crystal  space group  case  method  remark  (−/0) thermodynamic transition level above the valence band edge [eV]
AgSnO5As  C2/c  substitutional N on the O site  ML-HSE06  further charges may be stable  1.31